ML-r²SCAN+rVV10 with HSE06 band edges predicts that CuPd(110) on pseudobrookite-structured Ta3N5(110) has a ΦBn of 0.62 eV.
ML-DFT-PBEsol gives NiFe2B [F-43m] an electrical resistivity at 300 K of 17.4 uOhm cm.